Calculated results with some random noise added

[approximate HSE06 hybrid DFT] alpha-quartz silicon(IV) oxide, complex formed by a F interstitial defect and a C dopant on a Si site (remark: C_Si–F_i(0) can rearrange into a lower defect; C_Si–F_i can rearrange into a lower defect; F_i can rearrange into a lower defect): binding energy of the complex for neutral pair from neutral constituents (positive if bound) = 1.23 eV
[approximate HSE06 hybrid DFT] m-hafnium(IV) oxide, complex formed by an O self-interstitial and a W dopant on a Hf site (remark: W_Hf–O_i(+2) is lower with its parts further apart): (+3/+2) charge transition level above the VBM = -0.04 eV